# ML estimates for materials that may not exist (not simulated directly)

When Rh2Si/CdSe(000-1) is calculated with ML-r2SCAN, the energy per unit interface area is 1.18 J/m2.
When CuS/6H-SiC(0001) is calculated with ML-r2SCAN, the energy per unit interface area is 1.32 J/m2.
When Bi/GaN(10-10) is calculated with ML-r2SCAN, the energy per unit interface area is 1.54 J/m2.
When HfGa3/InGaP2(001) is calculated with ML-r2SCAN, the energy per unit interface area is 0.62 J/m2.
We ran ML-r2SCAN on CoZn13 on 4H-SiC(0001) and found that its energy per unit interface area is 1.67 J/m2.
When ZrNi2Si2 on InGaP2(001) is calculated with ML-r2SCAN, the energy per unit interface area is 0.59 J/m2.
When Ru/β-Ga2O3(-201) is calculated with ML-r2SCAN, the energy per unit interface area is 2.84 J/m2.
We ran ML-r2SCAN on ZrPt3/6H-SiC(0001) and found that its energy per unit interface area is 1.22 J/m2.
When Ca5Si3/CdS(000-1) is calculated with ML-r2SCAN, the energy per unit interface area is -2.09 J/m2.
When Ti3Pt/ZnO(000-1) is calculated with ML-r2SCAN, the energy per unit interface area is -4.19 J/m2.
When ScAu/ZnSe(110) is calculated with ML-r2SCAN, the energy per unit interface area is -0.56 J/m2.
We ran ML-r2SCAN on LaZn4/diamond(001) and found that its energy per unit interface area is 3.77 J/m2.
When PdSn4/Si(001) is calculated with ML-r2SCAN, the energy per unit interface area is 0.70 J/m2.
When YPt3/3C-SiC(110) is calculated with ML-r2SCAN, the energy per unit interface area is 1.41 J/m2.
We ran ML-r2SCAN on Pd2As on 4H-SiC(000-1) and found that its energy per unit interface area is 1.02 J/m2.
We ran ML-r2SCAN on NiP3/ZnS(001) and found that its energy per unit interface area is 1.06 J/m2.
When ZrN/Ga2AsSb(001) is calculated with ML-r2SCAN, the energy per unit interface area is 1.32 J/m2.
When CaAg on AlP(001) is calculated with ML-r2SCAN, the energy per unit interface area is -0.40 J/m2.
We ran ML-r2SCAN on Ni2P on diamond(001) and found that its energy per unit interface area is 3.70 J/m2.
We ran ML-r2SCAN on V/ZnSe(001) and found that its energy per unit interface area is 0.46 J/m2.
When ZrPt3 on SiGe(110) is calculated with ML-r2SCAN, the energy per unit interface area is 0.48 J/m2.
We ran ML-r2SCAN on Mo/AlN(10-10) and found that its energy per unit interface area is 2.88 J/m2.
We ran ML-r2SCAN on NbRh/Si(001) and found that its energy per unit interface area is -0.34 J/m2.
When ZrIr3/6H-SiC(0001) is calculated with ML-r2SCAN, the energy per unit interface area is 1.27 J/m2.